# Surrogate-model predictions for real and hypothetical materials (not first-principles results)

According to ML-r2SCAN with HSE06 band edges, AuAl2/3C-SiC(100) (remark: this method failed a lab check) has a Schottky barrier to the conduction band of 0.57 eV.
At the ML-r2SCAN+rVV10 with HSE06 band edges level, Re(0001) on top of SiO2(100) (rutile structure) shows a Schottky barrier to the conduction band of 2.92 eV.
At the ML-r2SCAN meta-GGA level, ScAgTl2F6 (Fm-3m) shows a bulk modulus K of 58 GPa.
At the ML-r2SCAN+rVV10 level, PuRbH2Cl8 (P21/m) shows a bulk modulus K of 11.8 GPa.